Machine-learning estimates, not calculations

rhombohedral GeSb$_2$Te$_4$ (0001) covered by rock-salt TbTe (100) by ML-predicted r2SCAN+rVV10 (remark: this method failed a lab check: work of separation) => ideal work of separation 0.7 J m⁻²
cubic Rb$_2$S (110) covered by trigonal Co$_2$AlSi$_2$ (11$\bar{2}$0) by ML-predicted r2SCAN+rVV10 (remark: this method failed a lab check: work of separation) => ideal work of separation 0.8 J m⁻²
C54-structured TiSi$_2$ (111) covered by Au (001) by ML-predicted r2SCAN+rVV10 (remark: this method has passed no lab check, and failed one on pairs that react) => ideal work of separation 2.3 J m⁻²
rhombohedral InF$_3$ (0001) covered by hexagonal Ta$_5$N$_6$ (0001) by ML-predicted r2SCAN+rVV10 (remark: this method failed a lab check: work of separation) => ideal work of separation 3.4 J m⁻²
trigonal Pr$_2$O$_3$ (01$\bar{1}$1) covered by orthorhombic Mo$_2$C (101) by ML-predicted r2SCAN+rVV10 (remark: this method failed a lab check: work of separation) => ideal work of separation 2.1 J m⁻²
AuCu3-type TmIn$_3$ (111) covered by hexagonal LaGa$_2$ (10$\bar{1}$1) by ML-predicted r2SCAN+rVV10 => ideal work of separation 1.7 J m⁻²
fcc Rh (100) covered by γ′-Cu$_3$Al (001) by ML-predicted r2SCAN+rVV10 => ideal work of separation 4.3 J m⁻²
MAX-phase Zr$_2$InN (10$\bar{1}$0) covered by B2 VTc (110) by ML-predicted r2SCAN+rVV10 => ideal work of separation 2.3 J m⁻²
L10 NbIr (100) covered by orthorhombic CrB (010) by ML-predicted r2SCAN+rVV10 => ideal work of separation 5.6 J m⁻²
tetragonal Ni$_3$P (100) covered by B2 TiRe (110) by ML-predicted r2SCAN+rVV10 => ideal work of separation 4.9 J m⁻²
Al$_2$SiO$_5$ (001) covered by Sc (0001) by ML-predicted r2SCAN+rVV10 (remark: this method failed a lab check: a work of adhesion's change between two substrates) => ideal work of separation 2.3 J m⁻²
cubic Sc$_3$InN (110) covered by hexagonal Ti$_2$InN (10$\bar{1}$0) by ML-predicted r2SCAN+rVV10 => ideal work of separation 1.5 J m⁻²
cubic Cu$_3$Au (110) covered by orthorhombic Co$_2$Si (100) by ML-predicted r2SCAN+rVV10 => ideal work of separation 3.9 J m⁻²
hexagonal NiSb (10$\bar{1}$1) covered by fcc Ni (111) by ML-predicted r2SCAN+rVV10 => ideal work of separation 2.9 J m⁻²
orthorhombic P$_2$O$_5$ (100) covered by cubic BeS (110) by ML-predicted r2SCAN+rVV10 => ideal work of separation 0.5 J m⁻²
Cu$_2$O (111) covered by Fe (110) by ML-predicted r2SCAN+rVV10 (remark: this method failed a lab check: a work of adhesion's change between two substrates) => ideal work of separation 2.7 J m⁻²
tetragonal BaSrTi$_2$O$_6$ (100) [perovskite (110)] covered by cubic Mg$_2$Ge (110) by ML-predicted r2SCAN+rVV10 => ideal work of separation 1.6 J m⁻²
cubic TiRu (110) covered by L21 Co$_2$FeAl (111) by ML-predicted r2SCAN+rVV10 => ideal work of separation 4.3 J m⁻²
orthorhombic MgSiN$_2$ (010) covered by cubic ZrMo$_2$ (110) by ML-predicted r2SCAN+rVV10 (remark: this method failed a lab check: work of separation) => ideal work of separation 2.6 J m⁻²
Ge2As2Te5 (0001) (P-3m1)/Cs2PtCl6 (111) (Fm-3m) stack by ML-predicted r2SCAN+rVV10 => ideal work of separation 0.2 J m⁻²
zircon-type CaCrO$_4$ (100) covered by trigonal PtSe$_2$ (0001) by ML-predicted r2SCAN+rVV10 (remark: this method failed a lab check: work of separation) => ideal work of separation 0.4 J m⁻²
cubic Cs$_2$SnCl$_6$ (110) covered by tetragonal AlInAs$_2$ (100) [zincblende (110)] by ML-predicted r2SCAN+rVV10 => ideal work of separation 0.3 J m⁻²
orthorhombic BaZnF$_4$ (110) covered by orthorhombic BaB$_2$Se$_6$ (001) by ML-predicted r2SCAN+rVV10 => ideal work of separation 0.4 J m⁻²
hexagonal Hf (0001) covered by hexagonal WC (10$\bar{1}$1) by ML-predicted r2SCAN+rVV10 => ideal work of separation 4.9 J m⁻²
cubic CaO (100) covered by cubic NiAl (111) by ML-predicted r2SCAN+rVV10 (remark: this method failed a lab check: work of separation) => ideal work of separation 1.4 J m⁻²
fcc Ag (100) covered by FeB-type ZrGe (001) by ML-predicted r2SCAN+rVV10 => ideal work of separation 1.9 J m⁻²
monoclinic Pt$_6$Si$_5$ (001) covered by tetragonal Mo$_3$B$_2$ (100) by ML-predicted r2SCAN+rVV10 => ideal work of separation 4 J m⁻²
tetragonal TiAl$_3$ (001) covered by WC-type ZrTe (11$\bar{2}$0) by ML-predicted r2SCAN+rVV10 => ideal work of separation 2.4 J m⁻²
TiN(001) on BeO(10−10) (wurtzite structure) by ML-predicted r2SCAN+rVV10 (remark: this method failed a lab check: a work of adhesion's change between two substrates) => ideal work of separation 0.7 J m⁻²
hexagonal WS$_2$ (0001) covered by tetragonal MnIr (112) by ML-predicted r2SCAN+rVV10 (remark: this method failed a lab check: work of separation) => ideal work of separation 1.1 J m⁻²
thortveitite-type In$_2$Si$_2$O$_7$ (110) covered by rhombohedral RbDyO$_2$ (10$\bar{1}$4) by ML-predicted r2SCAN+rVV10 => ideal work of separation 1.2 J m⁻²
Fm-3m Ag(111) on C2/m Pt3Si(10-1) by ML-predicted r2SCAN+rVV10 => ideal work of separation 2.4 J m⁻²